# Learned estimates of DFT results (not first-principles results)

Calculations on Ba3GeO(010) with a bcc W(110) overlayer with ML-r2SCAN+rVV10 with HSE06 band edges (remark: this method failed a lab check) yield an n-SBH of 0.68 eV.
Calculations on BaMg2P2(0001) with a MnIr(112) overlayer with ML-r2SCAN+rVV10 with HSE06 band edges (remark: this method failed a lab check) yield an n-SBH of 0.35 eV.
Calculations on P63/mmc Dy(10-10) on P41212 TeO2(101) with ML-r2SCAN+rVV10 with HSE06 band edges (remark: this method failed a lab check; 4f levels left out) yield an n-SBH of 1.11 eV.
With ML-r2SCAN+rVV10 with HSE06 band edges, we obtain for BaNiO3(10-10) with a CoSi2(110) overlayer (remark: this method failed a lab check) an n-SBH of 0.84 eV.